Predictions of a model fitted to DFT.

SrTiN2 (001) [P4/nmm]/MgH2 (100) [P4_2/mnm]
functional: ML-r2SCAN+rVV10
remark: this method failed a lab check
interfacial work of separation: 0.40 J/m²

BaCu2S2 (100) [Pnma]/CuGaSe2 (110) [I-42d]
functional: ML-r2SCAN+rVV10
remark: this method failed a lab check
interfacial work of separation: 0.97 J/m²

SrAg5 (0001) [P6/mmm]/GaSb (110) [F-43m]
functional: ML-r2SCAN+rVV10
remark: this method failed a lab check
interfacial work of separation: 1.22 J/m²

Co3O4 (110) [Fd-3m]/MgSiAs2 (001) [I-42d]
functional: ML-r2SCAN+rVV10
remark: this method failed a lab check
interfacial work of separation: 2.23 J/m²

TaP (101) [I4_1md]/ZnGa2Te4 (001) [I-4], lattice match 2
functional: ML-r2SCAN+rVV10
remark: this method failed a lab check
interfacial work of separation: 1.50 J/m²

I4/mmm NbGa3(101) on Pmn21 Cu2MgSiS4(110)
functional: ML-r2SCAN+rVV10
remark: this method failed a lab check
interfacial work of separation: 1.07 J/m²

NiTiO3 (0001) [R-3]/GeSe (100) [Pnma]
functional: ML-r2SCAN+rVV10
remark: this method failed a lab check
interfacial work of separation: 0.74 J/m²

PbTiO3 (210) [P4mm]/GaSb (100) [F-43m], lattice match 4
functional: ML-r2SCAN+rVV10
remark: this method failed a lab check
interfacial work of separation: 1.07 J/m²

VS3 (10-2) [P2_1/m]/Hf2Si (101) [I4/mcm]
functional: ML-r2SCAN+rVV10
remark: this method failed a lab check
interfacial work of separation: 2.78 J/m²

Sb2Te (0001) [P-3m1]/BaTiO3 (210) [P4mm]
functional: ML-r2SCAN+rVV10
remark: this method failed a lab check
interfacial work of separation: 0.49 J/m²

ZnGeAs2 (100) [I-42d]/Ca2Ga2O5 (010) [Ima2]
functional: ML-r2SCAN+rVV10
remark: this method failed a lab check
interfacial work of separation: 1.21 J/m²

AlGaN2 (010) [Pmc2_1] [wurtzite (10-10)]/Mg2Ge (111) [Fm-3m]
functional: ML-r2SCAN+rVV10
remark: this method failed a lab check
interfacial work of separation: 1.40 J/m²